Predictions of a model fitted to DFT for materials that may not exist.

[ML-HSE06 hybrid DFT] monoclinic PbSn5O12 (space group P2): predicted band-gap energy = 2.34 eV
[ML-HSE06 hybrid DFT] triclinic FrNp2O6 (space group P-1): predicted band-gap energy = 2.76 eV
[ML-HSE06 hybrid DFT] trigonal MgZn5O6 (space group P31m): predicted band-gap energy = 2.85 eV
[ML-HSE06 hybrid DFT] monoclinic Ag5LaO4 (space group P21/c): predicted band-gap energy = 1.90 eV
[ML-HSE06+D3] tetragonal SrBiSe2F (space group P4/nmm): predicted band-gap energy = 0.87 eV
[ML-HSE06 hybrid DFT] hexagonal Cs3Ga3SiGe2S12 (space group P63): predicted band-gap energy = 3.54 eV
[ML-G0W0 with spin-orbit coupling] trigonal CdSe (space group P-3m1): predicted band-gap energy = 1.61 eV
[ML-HSE06 hybrid DFT] monoclinic LaLu6In5O18 (space group Cm): predicted band-gap energy = 3.56 eV
[ML-HSE06 hybrid DFT] Cu16Cd7PtO32 (space group I-4): predicted band-gap energy = 1.28 eV
[ML-HSE06 hybrid DFT] MnAg3Se3 (space group R-3m): predicted band-gap energy = 0.00 eV
[ML-HSE06 hybrid DFT] monoclinic CaO2F3 (space group Pc): predicted band-gap energy = 2.63 eV
[ML-HSE06+D3] orthorhombic Zr17HfS36 (space group Amm2): predicted band-gap energy = 1.43 eV
[ML-DD-r2SCANH with spin-orbit coupling] Be6InAl8Sb9Te6 (space group C2): predicted band-gap energy = 1.83 eV
[ML-HSE06 hybrid DFT] triclinic Sn12H20CoN10O6 (space group P-1): predicted band-gap energy = 2.32 eV
[ML-HSE06 hybrid DFT] K2Li4H6Se3O3 (space group P21): predicted band-gap energy = 3.99 eV
[ML-HSE06 hybrid DFT] TiSnGe2Te6 (space group R3): predicted band-gap energy = 0.67 eV